ML estimates for materials that may not exist (not calculations)

Task: estimate the ML-DFT-HSE06 result for interstitial H in SrHg2O2Cl2 (P21/c) (remark: further charges may be stable).
Answer: transition level ε(+/0) measured from the VBM 2.70 eV